Estimates for ideal, clean interfaces

compound & functional & remark & work of separation [J m-2] \\
\hline
P312 SrGeTeO6(0001) on R-3c Cr2O3(0001) & ML-predicted r2SCAN+rVV10 & - & 1.11 \\
BaSnF6 (01-12) [R-3] covered by Fe3Al2Si4 (010) [Cmcm] & ML-predicted r2SCAN+rVV10 & this method failed a lab check: work of separation & 1.79 \\
F-43m ZnTe(100) on P4/nmm ThOTe(001) & ML-predicted r2SCAN+rVV10 & - & 0.44 \\
I4/mcm Zr2Ni(110) on P6/mmm ScB2(10-11) & ML-predicted r2SCAN+rVV10 & - & 3.59 \\
BaF2 (111) [Fm-3m] covered by TaMoN (001) [P4/nmm] & ML-predicted r2SCAN+rVV10 & this method failed a lab check: work of separation & 0.87 \\
GeO2 (110) [P4_2/mnm] covered by CuTe (001) [Pmmn] & ML-predicted r2SCAN+rVV10 & this method failed a lab check: work of separation & 0.33 \\
Pt (001)/HfC (001) interface & ML-predicted r2SCAN+rVV10 & this method has passed no lab check, and failed one on pairs that react & 3.96 \\
TaS2 (0001) [P6_3/mmc] covered by Cs (111) [Im-3m] & ML-predicted r2SCAN+rVV10 & - & 1.35 \\
SrMg2As2 (10-11) [P-3m1] covered by W (110) [Im-3m] & ML-predicted r2SCAN+rVV10 & this method failed a lab check: work of separation & 1.49 \\
Ta2N (10-10) [P-31m] covered by Pt3Si (110) [C2/m] & ML-predicted r2SCAN+rVV10 & - & 4.14 \\
Na2Se (111) [Fm-3m] covered by CaMg2Sb2 (0001) [P-3m1] & ML-predicted r2SCAN+rVV10 & - & 0.86 \\
Cmc21 HfGeTe4(010) on P63/mmc SrIn2P2(0001) & ML-predicted r2SCAN+rVV10 & - & 0.75 \\
Tl (10-10) [P6_3/mmc] covered by Er (0001) [P6_3/mmc] & ML-predicted r2SCAN+rVV10 & - & 1.9 \\
Ni3P (110) [I-4] covered by ScPt3 (100) [Pm-3m] & ML-predicted r2SCAN+rVV10 & - & 3.18 \\
Bi4Se3 (0001) [R-3m] covered by Ag (100) [Fm-3m] & ML-predicted r2SCAN+rVV10 & - & 0.95 \\
Ca4P2O (001) [I4/mmm] covered by ScPt3 (100) [Pm-3m] & ML-predicted r2SCAN+rVV10 & this method failed a lab check: work of separation & 1.98 \\